These calculated values have been blurred a little, so none is exact

Crystal, Symmetry, Case, Theory, Transition level ε(+/0) measured down from the CBM [eV]
monoclinic HfO2, P21/c, complex formed by the lithium interstitial and an aluminum atom occupying a hafnium lattice site, approximate HSE06, 5.33